Rough figures, taken from calculations and perturbed at random

Task: estimate the approximate r2SCAN result for Ca migration by the interstitial mechanism in C [Fd-3m] (diamond-cubic, charge +2, unpaired electrons: 2) (remark: In r2SCAN a form with the displaced host atom further from the guest, or the host further rearranged, lies up to 0.6 eV below the lowest compact form; If the spin changes on the way, to 0 unpaired electrons, the barrier in r2SCAN could be as low as 2.29 eV, or lower if opposite spins part; If the spin changes on the way, to 0 unpaired electrons, the barrier in HSE06 could be as low as 2.50 eV, or lower if opposite spins part).
Answer: rate-limiting migration barrier (in all three dimensions) 2.41 eV

Task: estimate the approximate r2SCAN result for the +2 state of Mn on interstitial sites in ZnSe [F-43m] (zinc-blende, unpaired electrons: 5).
Answer: diffusion barrier (in all three dimensions) 0.6 eV

Task: estimate the approximate HSE06 result for the Ar interstitial in the 0 charge state in tetragonal SrTiO3.
Answer: hopping barrier for long-range diffusion (within the (1 -1 0) plane) 1.2 eV

Task: estimate the approximate HSE06 result for As migration by the interstitial mechanism in Ge [Fd-3m] (diamond-cubic, charge +1).
Answer: activation energy for migration (in all three dimensions) 0.02 eV

Task: estimate the approximate HSE06 result for Ru(i) with charge 0 in bulk 2H-WS2 (unpaired electrons: 2).
Answer: migration barrier (within the (0 0 1) plane) 1.16 eV

Q: What does approximate r2SCAN give for Ti-site Ru with an adjacent Ti vacancy in Ti [P63/mmc] (hcp)?
A: The migration enthalpy (in all three dimensions) is 0.68 eV.

Task: estimate the approximate HSE06 result for substitutional Ga on the Si sublattice diffusing with a Si vacancy in the -2 charge state in SiC [F-43m] (3C, unpaired electrons: 3) (remark: The lowest form has the vacancy as far from the guest as the definition allows, so they may repel, and be kept together only by the definition; If the spin changes on the way, to 1 unpaired electrons, the barrier in r2SCAN could be as low as 3.69 eV; If the spin changes on the way, to 1 unpaired electrons, the barrier in HSE06 could be as low as 3.60 eV).
Answer: migration barrier (in all three dimensions) 4.55 eV

Task: estimate the approximate r2SCAN result for Hf migration by the interstitial mechanism in ZnTe [F-43m] (zinc-blende, charge +2).
Answer: migration barrier (in all three dimensions) 1.27 eV

Task: estimate the approximate r2SCAN result for the +1 state of Br(i) in YF3 [Pnma] (orthorhombic).
Answer: activation energy for migration (along [0 1 0]) 1.12 eV

Q: What does approximate HSE06 give for interstitial carbon diffusion in BAs [F-43m] (zinc-blende, charge 0, unpaired electrons: 2) (remark: If the spin changes on the way, to 0 unpaired electrons, the barrier in r2SCAN could be as low as 0.84 eV; If the spin changes on the way, to 0 unpaired electrons, the barrier in HSE06 could be as low as 0.78 eV)?
A: The activation energy for migration (in all three dimensions) is 0.94 eV.

Q: What does approximate r2SCAN give for Cu interstitial, q = +2 in bixbyite Sc2O3 (unpaired electrons: 1)?
A: The migration barrier (in all three dimensions) is 0.61 eV.

Q: What does approximate r2SCAN give for Cl on interstitial sites in charge state -1 in fluorite CaF2 (remark: In r2SCAN a form with the displaced host atom further from the guest, or the host further rearranged, lies up to 0.5 eV below the lowest compact form; The lowest form's or the saddle's largest moves, in the smaller cell and then in HSE06, add up to over 0.8 Å, so HSE06's value is less sure)?
A: The long-range migration barrier (in all three dimensions) is 0.65 eV.

Q: What does approximate r2SCAN give for the -1 state of N on the O site paired with a O vacancy in hexagonal La2O3 (remark: At the highest saddle the closed shell isn't the lowest electronic state)?
A: The diffusion barrier (within the (0 0 1) plane) is 1.4 eV.

Task: estimate the approximate r2SCAN result for the +1 state of mobile interstitial Cl in ZrSiO4 (zircon-type).
Answer: rate-limiting migration barrier (along [0 0 1]) 0.2 eV

Q: What does approximate HSE06 give for the interstitial Ga atom in the +1 charge state in HfSiO4 (zircon-type)?
A: The long-range migration barrier (along [0 0 1]) is 0.47 eV.

Task: estimate the approximate r2SCAN result for Co_i in the 0 charge state in HfO2 (polar orthorhombic, unpaired electrons: 1).
Answer: energy barrier for diffusion (excluding formation) (along [0 0 1]) 1.81 eV

Q: What does approximate HSE06 give for C_i in charge state +2 in BN (zinc-blende)?
A: The migration barrier (in all three dimensions) is 1.51 eV.

Task: estimate the approximate r2SCAN result for W_Ta bound to a nearest-neighbour Ta vacancy in WC-type TaN.
Answer: migration barrier (along [0 0 1]) 4.01 eV

Task: estimate the approximate HSE06 result for vacancy-mediated Ga_In (V_In partner), q = -3 in In2O3 [Ia-3] (bixbyite).
Answer: diffusion barrier (in all three dimensions) 2.09 eV

Q: What does approximate r2SCAN give for Cl(i) in the -1 charge state in LiTaO3 [R3c] (rhombohedral) (remark: In r2SCAN another form that isn't compact lies up to 0.3 eV below the one that the barrier counts from)?
A: The long-range migration barrier (in all three dimensions) is 1.4 eV.

Q: What does approximate HSE06 give for Si atom at an interstitial site with charge +4 in rutile GeO2?
A: The migration barrier (along [0 0 1]) is 1.06 eV.

Task: estimate the approximate r2SCAN result for C interstitial with charge +2 in AlN [P63mc] (wurtzite).
Answer: kinetic barrier to long-range diffusion (within the (0 0 1) plane) 1.29 eV

Task: estimate the approximate HSE06 result for the interstitial Ag atom carrying total charge +2 in HfZrO4 [Pc] (ordered ferroelectric, unpaired electrons: 1).
Answer: migration barrier (along [1 0 0]) 1.33 eV

Q: What does approximate r2SCAN give for W_Ti + V_Ti complex in rock-salt TiC (remark: The C atoms round a vacancy of Ti can bond to each other in many ways, of which a search meets only some)?
A: The kinetic barrier to long-range diffusion (in all three dimensions) is 6.64 eV.